Machine-learning estimates, not calculations

estimated HSE06 predicts that the Sn-on-Ga substitution with Fe on the In sublattice as its nearest neighbour in InGaZnO4 (P2/m) (an ordered alloy) has a pair binding energy (Fe_In(-1) + Sn_Ga(+1) → Fe_In–Sn_Ga(0)) of 0.38 eV. estimated HSE06 gives a nearest-neighbor pair of interstitial Li and F at a C site in 4H-SiC (remark: shallow levels aren't counted) a ε(+1/0) referenced to the valence band edge of 2.25 eV. ML-estimated HSE06 gives a nearest-neighbor pair of Si in place of one N atom and Be replacing a Si atom in β-Si3N4 (remark: shallow levels aren't counted) a position of the +3/+2 level above the VBM of 1.05 eV. estimated HSE06 gives Cd on Hf's site next to N on O's site in ferroelectric orthorhombic HfO2 a binding energy (positive if they attract) (Fermi level at the host's own trapped hole's level) of 1.95 eV. ML-HSE06 gives the Mg_Ga substitutional defect adjacent to a vacancy on the N sublattice in wurtzite GaN (remark: shallow levels aren't counted) a transition level for +2/0 relative to the VBM of 0.77 eV. surrogate HSE06 gives the 1NN complex of Nb substituting for La with a single C interstitial in hexagonal La2O3 (P-3m1) a complex binding energy for total charge 0 of 1.98 eV. ML-HSE06 gives a complex of niobium substituting for aluminum and the aluminum vacancy in wurtzite AlN (remark: shallow levels aren't counted) a charge transition level (-1/-2) below the conduction band minimum of 0.98 eV. surrogate HSE06 predicts that Cu migration by the vacancy mechanism in Al2O3 (C2/m) (θ-phase, on Al's site, paired with a vacancy of Al, charge -4) has an activation energy for migration of 2.16 eV.